Task: estimate the ML-r²SCAN+rVV10 result for Li(110) on Y2Si2O7(110) (thortveitite structure) (remark: this method failed a lab check).
Answer: work of separation W_sep 1.0 J/m^2

Q: What does ML-DFT-r2SCAN give for Ta3Zr/a-ZrO2, interfacial oxygen 7 nm⁻² (remark: a learned potential made the glass)?
A: The work of separation with slabs frozen at the interface geometry is 3.0 J/m^2.

Q: What does ML-r²SCAN+rVV10 give for Pd(001) on TiC(110) (rock salt structure) (remark: this method failed a lab check)?
A: The work of separation W_sep is 4.5 J/m^2.

Task: estimate the ML-DFT-r2SCAN result for a (010)-oriented Na2CaZn2Si2H10 surface (space group P-1, triclinic).
Answer: ionisation energy 4.8 eV